- I41/a BaMoO4 (001)/Pmc21 AlInN2 (100) [wurtzite (11-20)]: ML-r2SCAN+rVV10 with HSE06 band edges hole barrier from the film into the substrate -2.5 eV
- F-43m AlSb(110) on P63/mmc WS2(0001): ML-r2SCAN+rVV10 with HSE06 band edges hole barrier from the film into the substrate 0.4 eV
- Fddd BaAu2P4 (111)/P-43m Cu3NbS4 (110), coincidence cell 3: ML-r2SCAN+rVV10 with HSE06 band edges hole barrier from the film into the substrate 1.1 eV
- Pa-3 MgSe2 (100)/Cmcm Ta3N5 (001): ML-r2SCAN+rVV10 with HSE06 band edges hole barrier from the film into the substrate 0.4 eV
- F-43m SiC (100)/P63/mmc GaSe (0001): ML-r2SCAN+rVV10 with HSE06 band edges hole barrier from the film into the substrate -0.9 eV
- F-43m GaP (100)/I41/amd ZrSiO4 (100): ML-r2SCAN+rVV10 with HSE06 band edges hole barrier from the film into the substrate 4.2 eV
- I4/mmm La2O2Te (103)/Ima2 Ca2Ga2O5 (010): ML-r2SCAN+rVV10 with HSE06 band edges hole barrier from the film into the substrate 2.3 eV
- I4/mcm RbN3 (112)/I4/mmm Ba2ZnN2 (001): ML-r2SCAN+rVV10 with HSE06 band edges hole barrier from the film into the substrate -3.2 eV
- Cmcm DyCl3(001) on Cmcm HgTi2O5(023): ML-r2SCAN+rVV10 with HSE06 band edges (remark: 4f levels left out) hole barrier from the film into the substrate -0.2 eV
- Pna21 MgSiN2 (100)/F-43m GaAs (110): ML-r2SCAN+rVV10 with HSE06 band edges hole barrier from the film into the substrate -1.7 eV
- P42/mnm MgF2(100) on F-43m BeTe(110): ML-r2SCAN+rVV10 with HSE06 band edges hole barrier from the film into the substrate -6.9 eV
- P-4m2 InGaP2 (100) [zincblende (110)]/P21/c NdCuS2 (001): ML-r2SCAN+rVV10 with HSE06 band edges (remark: 4f levels left out) hole barrier from the film into the substrate 0.4 eV
- Pm-3m CsCl(110) on I41/a NbO2(100): ML-r2SCAN+rVV10 with HSE06 band edges hole barrier from the film into the substrate -3.2 eV
- R-3m RbDyO2 (10-14)/Cmc21 SrY2Ta2O9 (110): ML-r2SCAN+rVV10 with HSE06 band edges (remark: 4f levels left out) hole barrier from the film into the substrate 0.5 eV
- P4/nmm WO3 (001)/P-3m1 Er2O2Se (0001): ML-r2SCAN+rVV10 with HSE06 band edges (remark: 4f levels left out) hole barrier from the film into the substrate -2.4 eV
- Pnma YScO3(100) on Pbca HfO2(010): ML-r2SCAN+rVV10 with HSE06 band edges hole barrier from the film into the substrate 0.4 eV
- Pnma TlAgTe (001)/Immm CsO (010): ML-r2SCAN+rVV10 with HSE06 band edges hole barrier from the film into the substrate 0.1 eV
- R-3m RbLaO2 (0001)/C2/c Ta2O5 (110), coincidence cell 2: ML-r2SCAN+rVV10 with HSE06 band edges hole barrier from the film into the substrate 3.7 eV
- P-3m1 BaMg2Bi2(0001) on Pmn21 Ag3PS4(100): ML-r2SCAN+rVV10 with HSE06 band edges hole barrier from the film into the substrate 1.7 eV
- P42/mnm SnO2 (100)/Ibam SiS2 (010): ML-r2SCAN+rVV10 with HSE06 band edges hole barrier from the film into the substrate -2.0 eV
- P42/mnm SnO2 (110)/P42/mnm MgTa2O6 (100): ML-r2SCAN+rVV10 with HSE06 band edges hole barrier from the film into the substrate -0.1 eV
- I-42d AgAlS2 (101)/P-4m2 InGaSb2 (100) [zincblende (110)]: ML-r2SCAN+rVV10 with HSE06 band edges hole barrier from the film into the substrate -1.6 eV
- Fm-3m NaCl(100) on I-42d CuGaS2(101): ML-r2SCAN+rVV10 with HSE06 band edges hole barrier from the film into the substrate -2.7 eV
- F-43m AlSb (111)B/P63/mmc Na3As (0001): ML-r2SCAN+rVV10 with HSE06 band edges hole barrier from the film into the substrate 0.3 eV
- Fm-3m Xe (110)/Fm-3m Mg2Sn (111): ML-r2SCAN+rVV10 with HSE06 band edges hole barrier from the film into the substrate -5.3 eV
- Fm-3m Cs2TeCl6 (100)/P41212 GeO2 (001): ML-r2SCAN+rVV10 with HSE06 band edges hole barrier from the film into the substrate 2.6 eV
- Pnnm CaCl2 (110)/R-3m LiRhO2 (0001): ML-r2SCAN+rVV10 with HSE06 band edges hole barrier from the film into the substrate -3.0 eV
- Pmn21 AgCu2PS4 (010)/Cm InGa3N4 (010) [wurtzite (11-20)]: ML-r2SCAN+rVV10 with HSE06 band edges hole barrier from the film into the substrate 0.6 eV
- C2/c ZnSiO3 (110)/Pna21 MgSiN2 (010): ML-r2SCAN+rVV10 with HSE06 band edges hole barrier from the film into the substrate -1.4 eV
- P4/nmm AgLaOS (001)/I-42d AgAlSe2 (110): ML-r2SCAN+rVV10 with HSE06 band edges hole barrier from the film into the substrate 0.5 eV
- I-42m Cu2CdSiTe4(001) on I4/mmm Sr4P2O(001): ML-r2SCAN+rVV10 with HSE06 band edges hole barrier from the film into the substrate 0.1 eV
- P2/c GdTaO4 (001)/P21/c Mg3P2O8 (011): ML-r2SCAN+rVV10 with HSE06 band edges (remark: 4f levels left out) hole barrier from the film into the substrate 0.1 eV